crystal, space group, theory, remark, result
Au (001) in contact with GeO₂ (110) (rutile type), -, ML-r2SCAN+rVV10, this method failed a lab check, interfacial work of separation 0.89 J/m2
RhMgCa₂O₆, P2₁/c, ML-r2SCANh, -, estimated E_gap 1.19 eV